Task: estimate the ML-r2SCAN result for CaGeTe₂ in P4/mmm, tetragonal (at 300 K).
Answer: median relaxation time of heat-carrying phonons 3.0 ps

Task: estimate the ML-r2SCAN+rVV10 result for SnGa₄Sb₂Se in I4̄2m, tetragonal (at 300 K).
Answer: median relaxation time of heat-carrying phonons 60 ps

Task: estimate the ML-r2SCAN+rVV10 result for ordered Mg₀.₇₅Cd₀.₂₅Se in P4̄3m, cubic (at 300 K).
Answer: median relaxation time of heat-carrying phonons 42 ps

Q: What does ML-r2SCAN give for B₂RbCr₃S₈ in R3̄m, rhombohedral (at 300 K)?
A: The median relaxation time of heat-carrying phonons is 12 ps.

Q: What does ML-r2SCAN+U give for Hf2Ga2O7 in Fd-3m (at 300 K)?
A: The median relaxation time of heat-carrying phonons is 4.0 ps.

Q: What does ML-r2SCAN+rVV10 give for Tl₂MgPo₄ in I4̄, tetragonal (at 300 K)?
A: The median relaxation time of heat-carrying phonons is 26 ps.

Task: estimate the ML-r2SCAN+U result for Cr₃Mg₅O₁₂Cl in P6₃, hexagonal (at 300 K).
Answer: median relaxation time of heat-carrying phonons 6 ps

Q: What does ML-r2SCAN give for GaGeAsO₆ in P4₂nm, tetragonal (at 300 K)?
A: The median relaxation time of heat-carrying phonons is 14 ps.